{"formula": "Ca5Ni2Pd5", "sg": "C2/m, No. 12", "xc": "ML-r²SCAN", "D(E_F) [per eV per atom]": 0.460}
{"formula": "SrNiGa4", "sg": "Cmcm", "xc": "ML-r²SCAN", "D(E_F) [per eV per atom]": 0.320}
{"formula": "MgPdCuAu", "sg": "F-43m, No. 216", "xc": "ML-r²SCAN", "D(E_F) [per eV per atom]": 0.332}
{"formula": "Fe8Co7TeSe29", "sg": "P42/mcm, No. 132", "xc": "ML-r²SCAN", "D(E_F) [per eV per atom]": 0.280}